Estimates for ideal, clean interfaces

When ScRh3(100) (Pm-3m)/BiTi8O7(010) (Cmmm) is calculated with ML-r2SCAN+rVV10, the work of separation is 3.67 J m⁻².